Task: estimate the ML-DFT-r2SCAN result for tetragonal LiNdP$_2$O$_7$ [P4/m].
Answer: static relative permittivity 8.0

Task: estimate the ML-DFT-r2SCAN result for monoclinic LaHfF$_7$ [P2$_1$].
Answer: hole effective mass m$_p$* 19.6 m_0

Task: estimate the ML-DFT-r2SCAN result for the (112) surface of Mn3Ga [I4/mmm].
Answer: work function φ 4.46 eV

Task: estimate the ML-r2SCAN+rVV10 result for amorphous 64.6In$_2$O$_3$·12.4Ga$_2$O$_3$·23SnO$_2$ (remark: a learned potential made the glass).
Answer: ρ 6.67 g/cm^3

Task: estimate the ML-DFT-r2SCAN result for crystalline W$_3$ZrN$_4$ deposited on amorphous ZrO$_2$ (remark: a learned potential made the glass; this method failed a lab check).
Answer: EWF 4.24 eV

Q: What does ML-DFT-r2SCAN give for the (101) surface of RuO2 [P42/mnm]?
A: The work function φ is 5.25 eV.

Q: What does ML-r2SCAN+rVV10 give for monolayer WSSe (Se side down) on Ag(111)?
A: The unrelaxed W$_{sep}$ is 0.61 J/m².

Q: What does ML-DFT-r2SCAN give for hexagonal SrRa$_2$WO$_6$ [P-6m2]?
A: The hole effective mass m$_p$* is 3.20 m_0.

Task: estimate the ML-r2SCAN with HSE06 band edges result for the strontium vacancy in monoclinic SrLaAlS$_4$ [P2$_1$/m] (remark: further charges may be stable).
Answer: E(0/−1) - E$_{VBM}$ 0.56 eV

Q: What does ML-r2SCAN+D4 give for the (10-11) surface plane of rhombohedral Bi$_4$GePo$_2$ [R-3m]?
A: The work function φ is 4.27 eV.

Task: estimate the ML-r2SCAN+rVV10 with HSE06 band edges result for ML SnSe$_2$ in contact with Ag(110) (remark: this method failed a lab check).
Answer: n-type Schottky barrier 0.02 eV

Task: estimate the ML-r2SCAN+rVV10 result for Mg(0001) bonded to NiGe(011) (remark: this method failed a lab check).
Answer: work of separation (WoS) 1.85 J/m²